trigonal SrMg2Sb2(0001) on cubic Si(100) was studied in ML-r2SCAN+rVV10 with HSE06 band edges, where its valence band discontinuity ΔE_v (positive if higher in SrMg2Sb2) equals -0.1 eV.

Within ML-r2SCAN+rVV10 with HSE06 band edges, the rutile-type TiO2(101)/La(111) interface is found to have a Φ_Bn of 0.4 eV.

A dilute Cu impurity in carbon (C) (P6_3/mmc) was studied in ML-r2SCAN+rVV10, where its solution energy E_sol (elemental solute reference) equals 6.9 eV.

Within ML-r2SCAN meta-GGA, NaGeB6 (Imma) is found to have an electron effective mass of 0.5 m_0.

Ni4Co(101) (I4/m) was studied in ML-r2SCAN meta-GGA, where its vacuum work function equals 4.5 eV.

Os3Si(001) (P4/mmm) was studied in ML-r2SCAN meta-GGA, where its E_ad of H using r²SCAN equals -0.6 eV.

IrSrCa (Pnma) was studied in ML-r2SCAN meta-GGA, where its estimated bandgap energy equals 0.0 eV.

Within ML-r2SCAN+rVV10, CaPSe2S (C2/m) is found to have a modulus of rigidity (G) of 14 GPa.